Machine-learning estimates, not calculations

ML-r2SCAN+rVV10 predicts that Pnma MoO3(100) on P6/mmm Li3N(10-10) has a W_sep of 1.5 J m⁻².
ML-r2SCAN+rVV10 predicts that ZnSe(100) (F-43m) with a VRh3(100) (Pm-3m) overlayer (remark: this method failed a lab check: work of separation) has a W_sep of 2.3 J m⁻².
ML-r2SCAN+rVV10 gives Ti2InN(10-10) (P6_3/mmc) with an AlB2(10-11) (P6/mmm) overlayer a W_sep of 1.8 J m⁻².
ML-r2SCAN+rVV10 gives P-4m2 InGaAs2(100) [zincblende (110)] on Cc Cu2SiS3(010) a W_sep of 0.5 J m⁻².
ML-r2SCAN+rVV10 predicts that BaSrTi2O6(110) (I4mm) [perovskite (100)] with a SrNbO3(010) (Pnma) overlayer (remark: this method failed a lab check: work of separation) has a W_sep of 3.4 J m⁻².
ML-r2SCAN+rVV10 gives Pm-3m KMgF3(110) on I-42d ZnGeP2(101) a W_sep of 0.5 J m⁻².
ML-r2SCAN+rVV10 gives Zn2SnO4(101) (Imma) [spinel (111)] with a PrMg2(111) (Fd-3m) overlayer (remark: this method failed a lab check: work of separation) a W_sep of 2.9 J m⁻².
ML-r2SCAN+rVV10 predicts that Lu2Si2O7(010) (C2/m) with a MoO2(100) (P4_2/mnm) overlayer (remark: this method failed a lab check: work of separation) has a W_sep of 0.9 J m⁻².